Estimated by a model fitted to DFT

At the surrogate r²SCAN+rVV10 level, V(110) on top of anti-anatase-structured Mo2N(001) (remark: this method has passed no lab check, and failed one on pairs that react) shows an interfacial cleavage energy of 4.98 J/m^2.
According to surrogate r²SCAN+rVV10, cubic Ir(110) on cubic Si(100) (remark: this method failed a lab check: work of separation) has a work of separation (WoS) of 4.98 J/m^2.
At the surrogate r²SCAN+rVV10 level, Re(0001) on V2O5(001) (shcherbinaite structure) (remark: this method failed a lab check: a work of adhesion's change between two substrates) shows an interfacial cleavage energy of 1.5 J/m^2.
According to surrogate r²SCAN+rVV10, tetragonal Ta2Ni(211) on cubic MgSe(100) (remark: this method failed a lab check: work of separation) has a work of separation (WoS) of 1.72 J/m^2.
At the surrogate r²SCAN+rVV10 level, cubic Mo3Ga(100) on monoclinic ScTaO4(11-1) (remark: this method failed a lab check: work of separation) shows a work of separation (WoS) of 1.55 J/m^2.
According to surrogate r²SCAN+rVV10, Fm-3m ZrC(100) on I4/mmm WSi2(001) has a work of separation (WoS) of 4.25 J/m^2.
According to surrogate r²SCAN+rVV10, hexagonal Mg(0001) on tetragonal MnPd(110) has a work of separation (WoS) of 2.55 J/m^2.
At the surrogate r²SCAN+rVV10 level, hcp Os(10-10) on cubic KBr(110) (remark: this method failed a lab check: work of separation) shows a work of separation (WoS) of 0.61 J/m^2.
According to surrogate r²SCAN+rVV10, hexagonal TaSi2(0001) on orthorhombic BaTiO3(010) (remark: this method failed a lab check: work of separation) has a work of separation (WoS) of 2.02 J/m^2.
According to surrogate r²SCAN+rVV10, hexagonal MoC(11-20) on rock-salt MgO(100) (remark: this method failed a lab check: work of separation) has a work of separation (WoS) of 1.39 J/m^2.
According to surrogate r²SCAN+rVV10, rutile IrO2(101) on trigonal MgBe2N2(10-11) (remark: this method failed a lab check: work of separation) has a work of separation (WoS) of 1.61 J/m^2.
At the surrogate r²SCAN+rVV10 level, L10 MnPt(001) on monoclinic CuAl(10-1) shows a work of separation (WoS) of 3.37 J/m^2.
At the surrogate r²SCAN+rVV10 level, hexagonal Ta3AlC2(0001) on hexagonal ZnO(0001)B (remark: this method failed a lab check: work of separation) shows a work of separation (WoS) of 4.06 J/m^2.
At the surrogate r²SCAN+rVV10 level, Cmcm CaAg(001) on Pmn21 AgCu2PS4(010) (remark: this method failed a lab check: work of separation) shows a work of separation (WoS) of 1.44 J/m^2.
At the surrogate r²SCAN+rVV10 level, orthorhombic Ta5B6(010) on cubic LaSb(100) shows a work of separation (WoS) of 2.45 J/m^2.
At the surrogate r²SCAN+rVV10 level, rhombohedral GaF3(10-14) on cubic NaCl(110) shows a work of separation (WoS) of 0.81 J/m^2.
According to surrogate r²SCAN+rVV10, B2 ErMg(100) on orthorhombic InPO4(010) (remark: this method failed a lab check: work of separation) has a work of separation (WoS) of 3.7 J/m^2.
According to surrogate r²SCAN+rVV10, cubic GaP(110) on rhombohedral Bi2Te2Se(0001) has a work of separation (WoS) of 0.27 J/m^2.
At the surrogate r²SCAN+rVV10 level, Im-3m Nb(111) on P63/mmc MoTe2(0001) (remark: this method failed a lab check: work of separation) shows a work of separation (WoS) of 1.31 J/m^2.
At the surrogate r²SCAN+rVV10 level, P63/mmc TiSe(10-10) on Fm-3m LuS(100) shows a work of separation (WoS) of 0.78 J/m^2.
According to surrogate r²SCAN+rVV10, hexagonal Zn(0001) on hexagonal AuSn(10-10) has a work of separation (WoS) of 1.12 J/m^2.
According to surrogate r²SCAN+rVV10, Fm-3m Pb(100) on Fm-3m TaC(100) has a work of separation (WoS) of 1.05 J/m^2.
At the surrogate r²SCAN+rVV10 level, L12 HfIr3(111) on trigonal SrMg2Sb2(0001) (remark: this method failed a lab check: work of separation) shows a work of separation (WoS) of 2.03 J/m^2.
At the surrogate r²SCAN+rVV10 level, orthorhombic Ag3AsS4(010) on hexagonal MgTe(10-10) shows a work of separation (WoS) of 0.48 J/m^2.
At the surrogate r²SCAN+rVV10 level, tetragonal WB(001) on brownmillerite Ba2In2O5(100) (remark: this method failed a lab check: work of separation) shows a work of separation (WoS) of 2.25 J/m^2.
According to surrogate r²SCAN+rVV10, tetragonal Cr5B3(101) on monoclinic Al2O3(100) (remark: this method failed a lab check: work of separation) has a work of separation (WoS) of 1.33 J/m^2.
According to surrogate r²SCAN+rVV10, Nb(110) on top of TaN-terminated TaN(11−21) (ε-TaN type) (remark: this method has passed no lab check, and failed one on pairs that react) has an interfacial cleavage energy of 3.94 J/m^2.
According to surrogate r²SCAN+rVV10, tetragonal AlGaAs2(100) [zincblende (110)] on hexagonal ZnO(11-20) has a work of separation (WoS) of 1.33 J/m^2.
According to surrogate r²SCAN+rVV10, cubic MgAg(100) on trigonal PtSe2(0001) has a work of separation (WoS) of 1.27 J/m^2.
According to surrogate r²SCAN+rVV10, Fm-3m Au(111) on P63/mcm Y5Ge3(10-10) has a work of separation (WoS) of 3.07 J/m^2.
According to surrogate r²SCAN+rVV10, P63/mmc Ta2GaC(0001) on Im-3m Nb(110) has a work of separation (WoS) of 5.4 J/m^2.
At the surrogate r²SCAN+rVV10 level, cubic C(111) on rhombohedral RbSmSe2(0001) shows a work of separation (WoS) of 0.57 J/m^2.